Surrogate-model predictions

- hexagonal MoC(10-10) on cubic TmNiSb(110): ML-predicted r²SCAN+rVV10 (remark: this method failed a lab check: work of separation) work of separation 3.02 J/m²
- cubic LaTe(100) on tetragonal VNi3(001): ML-predicted r²SCAN+rVV10 work of separation 2.35 J/m²
- cubic YH2(111) on orthorhombic CuSbS2(001): ML-predicted r²SCAN+rVV10 (remark: this method failed a lab check: work of separation) work of separation 2.07 J/m²
- Fdd2 Y3Ge5(010) on C2/c YNbO4(010): ML-predicted r²SCAN+rVV10 (remark: this method failed a lab check: work of separation) work of separation 1.01 J/m²
- cubic LuMg(100) on cubic LiI(110): ML-predicted r²SCAN+rVV10 (remark: this method failed a lab check: work of separation) work of separation 0.7 J/m²
- R-3c Ga2O3(0001) on I-42d CuBS2(103): ML-predicted r²SCAN+rVV10 work of separation 0.85 J/m²
- Cu3Au(111) in contact with Y-ended YB2(0001): ML-predicted r²SCAN+rVV10 (remark: this method has passed no lab check, and failed one on pairs that react) work of separation 2.93 J/m²
- hexagonal Ti(0001) on cubic NdMg2(111): ML-predicted r²SCAN+rVV10 work of separation 2.67 J/m²
- cubic Ti3AlC(111) on orthorhombic CsCuO(010): ML-predicted r²SCAN+rVV10 (remark: this method failed a lab check: work of separation) work of separation 0.76 J/m²
- monoclinic In2Ge2O7(110) on cubic NaCl(110): ML-predicted r²SCAN+rVV10 work of separation 0.79 J/m²
- cubic InTe(111) on orthorhombic ScSi(010): ML-predicted r²SCAN+rVV10 work of separation 1.41 J/m²
- cubic Co2MnGa(110) on cubic LaRh2(110): ML-predicted r²SCAN+rVV10 work of separation 3.62 J/m²
- cubic Cu(100) on orthorhombic La3TaO7(001): ML-predicted r²SCAN+rVV10 (remark: this method failed a lab check: work of separation) work of separation 1.07 J/m²
- cubic LaPd3(110) on cubic Pd(111): ML-predicted r²SCAN+rVV10 work of separation 3.21 J/m²
- tetragonal TiGa3(001) on cubic PtIn2(111): ML-predicted r²SCAN+rVV10 work of separation 1.96 J/m²
- rhombohedral Mo3Te4(10-11) on cubic PbF2(110): ML-predicted r²SCAN+rVV10 (remark: this method failed a lab check: work of separation) work of separation 0.31 J/m²